Estimates from a network trained on simulations (not simulated directly).

Calculations on TiCuIn in F-43m, cubic with ML-DFT-HSE06 yield a predicted band gap of 0.32 eV.